| Compound | Space group | Method | Result |
|---|---|---|---|
| Ga4Bi3As | P-43m | ML-r2SCAN+rVV10 | reflectivity at 650 nm 42.9 % |
| hexagonal RbGeBr3 | No. 194 | ML-r2SCAN+U+rVV10 shifted to the HSE06 gap | photon energy at which the direct absorption coefficient reaches 1 μm⁻¹ 2.28 eV |
| Tm3Ni2Rh15N10 | P-6m2 | ML-r2SCAN | absorptive part of the interband relative permittivity at 1.25 eV 32.8 |
| tetragonal Sn3TaCo12 | No. 123 | ML-r2SCAN | DOS at the Fermi level (SOC included) 0.609 per eV per atom |
| monoclinic Rb3BO3 | No. 12 | ML-r2SCAN+rVV10 | vibrational Helmholtz free energy at 600 K -109 meV/atom |
| monoclinic AgAlTe2 | No. 11 | ML-r2SCAN + spin-orbit coupling | spin splitting Δ_CB 0.0 meV |
| tetragonal SiV14In | No. 123 | ML-r2SCAN | unscreened free-carrier plasma energy ħω_p 3.25 eV |
| tetragonal NaPuAsO4(SeO4) | No. 82 | ML-r2SCAN shifted to the HSE06 gap | real part of the refractive index at 589 nm with the electric field perpendicular to c 1.92 |